compound  space group  method  theoretical density [g/cm3]
Bi$_8$Mo$_4$O$_{25}$  P1  ML-r2SCAN+rVV10  7.59
Cd$_3$SiTeSe$_4$  I4/mcm  ML-r2SCAN  5.36